## strontium fluorosilicate (SrSiF6) [R-3]
ML-HSE06 results
formation energy from the elements: -3.67 eV per atom

## Cr2NiRh9 [P4/mmm]
ML-r2SCAN results
bulk modulus B: 241 GPa

## LiTaIn2 intermetallic [P63/mmc]
ML-r2SCAN+rVV10, quasi-harmonic to first order results
r2SCAN-calculated average linear thermal expansivity at room temperature: 14.0 ppm/K

## MoZnYLiO6 [P21]
ML-r2SCAN results
remark: without LO-TO splitting
highest Γ-point phonon frequency: 816 cm^-1

## Im-3m Cr(100) on R-3c NdAlO3(0001), fit 4
ML-r2SCAN+rVV10 with HSE06 band edges results
remark: this method failed a lab check; 4f levels left out
Schottky barrier to the conduction band: 1.27 eV

## Zn2SiO4 [R-3], P on Si's site
an ML model of the study of a defect (r2SCAN, against HSE06's band edges) results
remark: further charges may be stable
defect formation energy E_f (E_F at midgap, most favorable chemical potentials): -0.92 eV

## CaMg3Zn12Te16 (calcium magnesium zinc telluride) [I-4m2]
ML-HSEsol results
formation energy from the elements: -0.71 eV per atom

## MoPd3 intermetallic [R-3m], (0001) face
ML-r2SCAN results
work function: 5.01 eV

## AlSb(110) (F-43m)/BiVO4(010) (C2/c)
ML-r2SCAN+rVV10 with HSE06 band edges results
valence band offset ΔE_v (positive if lower in BiVO4): 2.60 eV

## Sn2TiO6 (tin titanium oxide) [C2/c]
ML-r2SCAN+U and HSE06 results
static relative permittivity: 16.8

## (La,Sn)O_x-inserted amorphous SiO2/HfO2 (inserted cations: 50% La, 50% Sn)
ML-r2SCAN results
remark: a learned potential made the glass; this method failed a lab check; the HfO2 is largely crystalline
ΔV_th: -0.366 V

## a-ZrO2–crystalline Ni3Ti interface
ML-r2SCAN results
remark: a learned potential made the glass; this method failed a lab check
WF_eff: 3.95 eV

## Sr2IrAs3 [Fmmm]
ML-r2SCAN results
intraband plasma frequency: 2.86 eV

## In0.4375Ga0.5625As0.5625P0.4375–GaAs heterointerface, (110) orientation, at the in-plane lattice constant of GaAs
ML-HSE06 with spin–orbit coupling results
remark: this method failed a lab check
conduction band offset ΔE_c (positive if lower in In0.4375Ga0.5625As0.5625P0.4375): 0.06 eV

## BaTlZr2AsO5 [P4/nmm]
ML-r2SCAN results
predicted band-gap energy: 0.40 eV

## Sr(111) on Na2O(111) (antifluorite structure)
ML-r2SCAN+rVV10 results
remark: this method failed a lab check
ideal work of separation (W_sep): 0.39 J/m²

## Cu3Cr2S3 (copper chromium sulfide) [Pmmn], (401) face
ML-r2SCAN results
work function: 4.63 eV

## Tl2MoSe4 (thallium molybdenum selenide) [C2]
ML-GW (G0W0 from r2SCAN) results
predicted band-gap energy: 1.70 eV

## BeSeO4·4H2O [Cmce]
ML-HSE06 results
predicted band-gap energy: 6.38 eV

## RhPt4Au2 intermetallic [I4/mmm], V(Pt)^0 center, Pt-rich
ML-r2SCAN results
defect formation enthalpy ΔH_f: 0.73 eV

## Pd3P on InAlP2(001)
ML-r2SCAN results
areal energy density of the interface: 0.58 J/m²

## melt-quenched amorphous Si38.6La4.3O4N53.1
ML-r2SCAN with HSE06's shift results
remark: a learned potential made the glass; this method failed a lab check
predicted optical band gap E_g from the Tauc plot: 4.39 eV

## VN(100) (Fm-3m)/PrCd(100) (Pm-3m) junction
ML-r2SCAN+rVV10 results
remark: this method failed a lab check
separation work: 2.12 J/m²

## TiSi on InGaAs2(001)
ML-r2SCAN results
areal energy density of the interface: 0.73 J/m²

## Mg3SrSiN4 [I41/a], Ce(Sr) center
ML-HSE06 results
remark: further charges may be stable
(+/0) donor level above the valence band: 3.31 eV

## Zn impurity in Co at T = 400 K
ML-r2SCAN results
grain boundary segregation free energy: -0.16 eV

## bilayer AlGeTe
ML-r2SCAN+rVV10 results
remark: this method failed a lab check
interfacial work of separation: 0.241 J/m²

## Cs5SnP3 (cesium tin phosphide) [Pnma]
ML-HSE06 results
predicted band-gap energy: 1.51 eV

## Sc3Pt5 intermetallic [Cmmm], V(Sc)^0 center, Sc-rich
ML-r2SCAN results
defect formation enthalpy ΔH_f: 3.81 eV

## strontium hexafluorozirconate (SrZrF6) [Fm-3m]
ML-r2SCAN results
average electron effective mass: 4.0 m0

## β-Al1.5In0.25Ga0.25O3–β-Al0.75In0.25GaO3 heterointerface, (−201) orientation, at the in-plane lattice constant of β-Ga2O3
an ML model of a dielectric-dependent hybrid with spin–orbit coupling results
remark: this method failed a lab check
valence band offset ΔE_v (positive if lower in β-Al0.75In0.25GaO3): -0.24 eV

## RbLiHgSe2 [I-4m2]
ML-r2SCAN+rVV10 results
hole effective mass m_h*: 0.82 m0